Surrogate-model predictions

## cubic Pd (111)/monoclinic Nb₆C₅ (021) interface
ML-predicted r2SCAN+rVV10 results
work of separation: 3.66 J m-2

## orthorhombic Ta₅B₆ (010)/tetragonal WSi₂ (110) interface
ML-predicted r2SCAN+rVV10 results
work of separation: 5.19 J m-2

## Re (0001) on scheelite-structured SrMoO₄ (001)
ML-predicted r2SCAN+rVV10 results
remark: this method failed a lab check: a work of adhesion's change between two substrates
work of separation: 0.9 J m-2

## cubic NdMg₂ (110)/rhombohedral NiCl₂ (0001) interface
ML-predicted r2SCAN+rVV10 results
remark: this method failed a lab check: work of separation
work of separation: 0.86 J m-2

## Pm-3m ScPt3(100) on F-43m ZnSe(100)
ML-predicted r2SCAN+rVV10 results
remark: this method failed a lab check: work of separation
work of separation: 2.14 J m-2

## tetragonal In (101)/cubic BP (110) interface
ML-predicted r2SCAN+rVV10 results
remark: this method failed a lab check: work of separation
work of separation: 1.27 J m-2

## cubic TmIn₃ (110)/hexagonal TiB₂ (101̄1) interface
ML-predicted r2SCAN+rVV10 results
work of separation: 2.31 J m-2

## cubic Ac (100)/orthorhombic LaCrO₃ (100) interface
ML-predicted r2SCAN+rVV10 results
remark: this method failed a lab check: work of separation
work of separation: 1.89 J m-2

## Fdd2 Ag2O3(010) on Fm-3m NaH(100)
ML-predicted r2SCAN+rVV10 results
work of separation: 2.56 J m-2

## rhombohedral ZnSnF₆ (011̄2)/hexagonal Al₅C₃N (0001) interface
ML-predicted r2SCAN+rVV10 results
work of separation: 0.57 J m-2

## cubic ZrW₂ (111)/rhombohedral Bi (011̄2) interface
ML-predicted r2SCAN+rVV10 results
work of separation: 3.25 J m-2

## Pm-3m Ba3SnO(100) on Im-3m Na(100)
ML-predicted r2SCAN+rVV10 results
work of separation: 0.71 J m-2

## Im-3m W(110) on R-3m KErTe2(10-14)
ML-predicted r2SCAN+rVV10 results
remark: this method failed a lab check: work of separation
work of separation: 1.51 J m-2

## P-421c Pd4S(100) on P42/mnm CrO2(100)
ML-predicted r2SCAN+rVV10 results
work of separation: 1.55 J m-2

## cubic NdCd (100)/rhombohedral Sr₃P₂O₈ (011̄2) interface
ML-predicted r2SCAN+rVV10 results
remark: this method failed a lab check: work of separation
work of separation: 1.03 J m-2

## orthorhombic CoB (001)/cubic HfB₁₂ (100) interface
ML-predicted r2SCAN+rVV10 results
work of separation: 4.64 J m-2

## hexagonal C (0001)/orthorhombic Zn₂SnO₄ (001) [spinel (100)] interface
ML-predicted r2SCAN+rVV10 results
remark: this method failed a lab check: work of separation
work of separation: 0.44 J m-2

## cubic Al (111)/orthorhombic Ca₂SiO₄ (010) interface
ML-predicted r2SCAN+rVV10 results
remark: this method failed a lab check: work of separation
work of separation: 1.03 J m-2

## hexagonal Mo₂GaC (0001)/tetragonal Ir₃Si (101) interface
ML-predicted r2SCAN+rVV10 results
work of separation: 5.89 J m-2

## orthorhombic K₂S₃ (110)/orthorhombic BaPdS₂ (110) interface
ML-predicted r2SCAN+rVV10 results
work of separation: 0.48 J m-2

## tetragonal InGaSb₂ (001) [zincblende (100)]/orthorhombic CaCl₂ (100) interface
ML-predicted r2SCAN+rVV10 results
work of separation: 0.23 J m-2

## Pnma IrSi(011) on R-3m PdCoO2(01-15)
ML-predicted r2SCAN+rVV10 results
work of separation: 2.91 J m-2

## cubic Cu (111)/trigonal Ag₂F (011̄1) interface
ML-predicted r2SCAN+rVV10 results
work of separation: 1.99 J m-2

## tetragonal Cu₂HgGeS₄ (001)/tetragonal Cu₂ZnSnS₄ (100) interface
ML-predicted r2SCAN+rVV10 results
work of separation: 0.57 J m-2